| Compound | Symmetry | System | Functional | Heat of solution from its element [eV] |
|---|---|---|---|---|
| As | R-3m | dilute Se impurity | ML-r2SCAN+rVV10 | 0.1 |